an ML model of the study of adsorption in HSE06 (starting from r2SCAN+rVV10's structures) gives the (0001) facet of bismuth rhodium telluride BiRh$_2$Te$_3$ [P$\bar{3}$m1, trigonal] an E$_{ads}$(H) from HSE06 of 0.26 eV.
an ML model of the study of adsorption in HSE06+D4 (starting from r2SCAN's structures) gives ordered Al$_{0.5}$In$_{0.5}$GaGe (11$\bar{2}$4) [P$\bar{6}$2c, hexagonal] a S adsorption energy (HSE06+D4) of -1.22 eV.
ML-RPBE gives the (1 0 5) facet of Ca$_3$Pd$_2$ intermetallic [I4/mmm, tetragonal] an E$_{ad}$ of H using RPBE of -0.47 eV.
ML-r2SCAN meta-GGA gives the (1 0 0) facet of YScZnGa intermetallic [F$\bar{4}$3m, cubic] a hydrogen adsorption energy calculated with the r²SCAN functional of -0.96 eV.
ML-r2SCAN meta-GGA gives the (0 0 1) facet of Sr$_2$RhIr intermetallic [Cm, monoclinic] a hydrogen adsorption energy calculated with the r²SCAN functional of -0.61 eV.
ML-RPBE predicts that the (0001) surface of YMoSbO7 [P-3] has an E$_{ad}$ of H using RPBE of 0.13 eV.
an ML model of the study of adsorption in HSE06+D4 (starting from r2SCAN's structures) predicts that the (2 1 0) facet of scandium iridium selenide ScIrSe$_3$ [Pnma, orthorhombic] has a CO adsorption energy (HSE06+D4) of -1.92 eV.
an ML model of the study of adsorption in HSE06 (starting from r2SCAN's structures) gives the (0 0 1) facet of HfTi$_2$Sr intermetallic [P4$_2$/n, tetragonal] an E$_{ads}$(H) from HSE06 of -0.77 eV.
an ML model of the study of adsorption in HSE06 (starting from r2SCAN's structures) predicts that the (110) surface of La8Ru3Ir [Cm] has an E$_{ads}$(H) from HSE06 of -0.83 eV.
ML-r2SCAN meta-GGA gives the (1 0 0) facet of silver antimonide Ag$_8$Sb [I4/mmm, tetragonal] a hydrogen adsorption energy calculated with the r²SCAN functional of 0.18 eV.
ML-r2SCAN meta-GGA predicts that the (0001) facet of yttrium rhodium germanide Y$_4$Rh$_9$Ge$_5$ [R$\bar{3}$m, rhombohedral] has a hydrogen adsorption energy calculated with the r²SCAN functional of -0.75 eV.
ML-RPBE gives the (110) surface of Cu9Zn4Be3Ge4Te20 [I-4] an E$_{ad}$ of O using RPBE of 0.39 eV.
an ML model of the study of adsorption in HSE06 (starting from r2SCAN's structures) gives the (0 1 0) facet of strontium tin arsenide SrSnAs$_2$ [Fdd2, orthorhombic] an E$_{ads}$(F) from HSE06 of -1.11 eV.
ML-r2SCAN meta-GGA gives the (10-10) surface of Pd2Y [P63/mmc] a sulfur adsorption energy calculated with the r²SCAN functional of -2.86 eV.
an ML model of the study of adsorption in HSE06+D4 (starting from r2SCAN's structures) gives the (10-1) surface of Mg3Ga2Si2Pd [P21/m] a H adsorption energy (HSE06+D4) of -0.31 eV.
ML-RPBE predicts that the (01$\bar{1}$2) facet of magnesium bismuth oxide MgBiO$_3$ [R$\bar{3}$, rhombohedral] has a CO adsorption energy (RPBE) of -0.46 eV.
ML-RPBE predicts that the (2 1 1) facet of yttrium palladium silicide YPd$_4$Si$_2$ [P4$_2$/mnm, tetragonal] has an E$_{ad}$ of N using RPBE of -0.10 eV.
an ML model of the study of adsorption in HSE06+D4 (starting from r2SCAN's structures) gives the (1 1 $\bar{2}$) facet of PtAg$_5$ intermetallic [C2/m, monoclinic] a H adsorption energy (HSE06+D4) of -0.51 eV.
ML-RPBE predicts that the (021) surface of GdPdGe [Pmmn] has a COOH adsorption energy (RPBE) of -1.26 eV.
ML-r2SCAN meta-GGA predicts that the (1 1 $\bar{2}$) facet of Dy$_2$TiAl$_3$ intermetallic [C2/c, monoclinic] has a fluorine adsorption energy calculated with the r²SCAN functional of -2.85 eV.
ML-r2SCAN meta-GGA gives the (001) surface of TbPt2P2 [I4/mmm] a hydrogen adsorption energy calculated with the r²SCAN functional of -0.25 eV.
ML-RPBE predicts that the (1 3 0) facet of titanium indium nitride Ti$_4$InN$_2$ [Cmcm, orthorhombic] has an E$_{ad}$ of N using RPBE of -2.04 eV.
an ML model of the study of adsorption in HSE06+D4 (starting from r2SCAN's structures) gives C$_8$H$_{22}$N$_2$O$_7$ (0 1 0) [P2$_1$, monoclinic] a H adsorption energy (HSE06+D4) of 0.95 eV.
ML-r2SCAN meta-GGA predicts that the (131) surface of CoSnNb2O8 [C2/m] has a carbon adsorption energy calculated with the r²SCAN functional of 4.22 eV.
ML-RPBE gives the (1 0 0) facet of titanium tantalum nitride Ti$_3$TaN$_4$ [Pnc2, orthorhombic] an OOH adsorption energy (RPBE) of 2.18 eV.
ML-RPBE predicts that the (111) surface of NbTe2Se2 [C2/c] has an OH adsorption energy (RPBE) of 0.33 eV.
ML-RPBE gives the (100) surface of BeGa2SnP4 [I-4] an E$_{ad}$ of H using RPBE of -0.14 eV.
ML-BEEF-vdW, on RPBE's structures gives ordered In$_{0.75}$Sc$_{0.25}$N (0 1 0) [Pmn2$_1$, orthorhombic] an adsorption energy ΔE$_{ads}$ of CO calculated with the BEEF-vdW functional of -0.89 eV.
ML-RPBE gives the (1 1 0) facet of PdAgPt intermetallic [Imm2, orthorhombic] an OH adsorption energy (RPBE) of 0.81 eV.
ML-RPBE gives the (0 0 1) facet of SrAl$_4$V$_9$Bi$_5$ intermetallic [P$\bar{1}$, triclinic] a CO adsorption energy (RPBE) of -0.40 eV.
ML-RPBE gives the (10$\bar{1}$2) facet of AlIr$_2$ intermetallic [P6$_3$/mmc, hexagonal] an E$_{ad}$ of H using RPBE of -0.49 eV.
ML-RPBE gives the (10$\bar{1}$1) facet of Li$_7$Mn$_2$ intermetallic [P$\bar{3}$m1, trigonal] an E$_{ad}$ of H using RPBE of -0.39 eV.